Surrogate-model predictions

| crystal | method | remark | work of separation per unit area [J/m^2] |
|---|---|---|---|
| NaBr(100) [Fm-3m] on a TiCoSb(100) [F-43m] substrate | surrogate r2SCAN+rVV10 | - | 0.82 |
| PrCd(111) [Pm-3m] on a Ba3P2O8(0001) [R-3m] substrate | surrogate r2SCAN+rVV10 | this method failed a lab check: work of separation | 0.97 |
| V5Si3(100) [I4/mcm] on a TeO3(10-11) [R-3c] substrate | surrogate r2SCAN+rVV10 | this method failed a lab check: work of separation | 7 |
| LaMg3(111) [Fm-3m] on a PdCu3(111) [Pm-3m] substrate | surrogate r2SCAN+rVV10 | - | 2.97 |
| RuB2(110) [Pmmn] on a LaS(100) [Fm-3m] substrate | surrogate r2SCAN+rVV10 | - | 1.9 |
| Ta2C(10-10) [P-3m1] on a Nb5Ge3(110) [I4/mcm] substrate | surrogate r2SCAN+rVV10 | - | 6.37 |
| AgGaS2(110) [I-42d] on a ZnF2(110) [P4_2/mnm] substrate | surrogate r2SCAN+rVV10 | - | 0.64 |
| R-3m RbLaSe2(0001) on P-6m2 GaSe(0001) | surrogate r2SCAN+rVV10 | - | 0.16 |